Approximate values: calculated results with some random noise added.

The approximate DFT-r2SCAN data give the Gibbs energy of GB segregation for Fe in the Mo matrix (T = 800 K) as about -0.5 eV.
Entry for the P–vacancy complex ($\mathrm{P_{Si}}$–$\mathrm{V_{Zr}}$) in zircon (O$_{4}$SiZr) (remark: the host may rearrange around P_Si–v_Zr(+1); P_Si–v_Zr can rearrange into a lower defect): approximate DFT-r2SCAN transition level (+/−) above E$_{v}$ = 0.74 eV.
The highest transition-state energy among solute hops for Mg migration by the vacancy mechanism in ZrO2 (P21/c, monoclinic, on Zr's site, paired with a vacancy of Zr, charge -6) (remark: The guest and the vacancy have formal charges of one sign, so they may repel, and be kept together only by the definition), according to approximate DFT-HSE06, is 1.3 eV.
The predicted E$_{mig}$ for 3D diffusion for interstitial Fe ($\mathrm{Fe_{i}}$) diffusion in rhombohedral AlLaO$_{3}$ (R$\bar{3}$c, rhombohedral, neutral) (remark: At the highest saddle the closed shell isn't the lowest electronic state; If the spin changes on the way, to 2 unpaired electrons, the barrier in r2SCAN could be as low as 1.96 eV; If the spin changes on the way, to 2 unpaired electrons, the barrier in HSE06 could be as low as 1.80 eV), using approximate DFT-HSE06, is about 2.49 eV.
Next is Hg in the Ta matrix (T = 450 K), where approximate DFT-r2SCAN puts the Gibbs energy of GB segregation at about -0.50 eV.
For the conduction band offset (In$_{0.8125}$Ga$_{0.1875}$P relative to In$_{0.25}$Al$_{0.75}$As) for the InAlAs (In content 25%)–InGaP (In content 81.25%) heterointerface, strained to InP (110), the approximate HSE06 + spin-orbit coupling value is -0.34 eV.
For interstitial Ca ($\mathrm{Ca_{i}}$) diffusion in θ-Al$_{2}$O$_{3}$ (C2/m, monoclinic, +2 charge state), the approximate DFT-HSE06 E$_{mig}$ along [0 1 0] is 0.72 eV.
Here the pairing energy (positive if bound) for Fermi energy at mid-gap for Ca on Al's site next to Zn on Al's site in wurtzite AlN (P63mc) is given by approximate DFT-HSE06 as -0.42 eV.
Checked the approximate DFT-HSE06 pairing energy (positive if bound) for neutral defects for the O–O complex ($\mathrm{O_{N}}$–$\mathrm{O_{N}}$) in AlN and got about 1.57 eV.
According to approximate dielectric-dependent hybrid + spin-orbit coupling, the conduction band offset (SrZr$_{0.25}$Sn$_{0.75}$O$_{3}$ relative to LaScO$_{3}$) for the LaScO$_{3}$–SrZr$_{0.25}$Sn$_{0.75}$O$_{3}$ heterointerface, strained to LaScO$_{3}$ (001) (remark: this method failed a lab check: barrier for electrons) equals -1.42 eV.
Property: pairing energy (positive if bound) for neutral defects; system: the Si–vacancy complex ($\mathrm{Si_{Ga}}$–$\mathrm{V_{Ga}}$) in GaN; approximate DFT-HSE06 value: about 2.4 eV.
The upper bound to the energy barrier for 2D migration in the (1 0 0) plane that approximate DFT-r2SCAN assigns to interstitial Ga ($\mathrm{Ga_{i}}$) diffusion in θ-Al$_{2}$O$_{3}$ (C2/m, monoclinic, +3 charge state) is 1.54 eV.
The approximate DFT-HSE06 data give the highest transition-state energy among solute hops for diffusion of Sc-site Al via Sc vacancies in bixbyite O$_{3}$Sc$_{2}$ (Ia$\bar{3}$, cubic, -3 charge state) as 1.8 eV.
Within the approximate r2SCAN+rVV10 approximation, the work of interfacial separation for the Ta$_{2}$C(0001)/CoSn(0001) interface takes the value about 5.3 J m-2.
The approximate DFT-r2SCAN number for the E$_{mig}$ for 3D diffusion of interstitial Si ($\mathrm{Si_{i}}$) diffusion in tetragonal O$_{3}$SrTi (I4/mcm, tetragonal, +4 charge state) is about 1.5 eV.
Within approximate DFT-r2SCAN, the E$_{mig}$ along [0 0 1] for Cu migration by the interstitial mechanism in Si2N2O (Cmc21, orthorhombic, charge +1) comes to 0.41 eV.
The E(solute at interface) − E(solute in bulk Al$_{0.25}$Ga$_{0.75}$As) that approximate DFT-HSE06 assigns to oxygen substituted for arsenic at the interface of Al$_{0.25}$Ga$_{0.75}$As grown on GaAs(001) (1.56×10¹⁴ per cm²) is about 0.1 eV.
The approximate r2SCAN+rVV10 value of the work of interfacial separation for the tetragonal GeO$_{2}$(100)/BaAgP(10$\bar{1}$0) interface is about 0.6 J m-2.
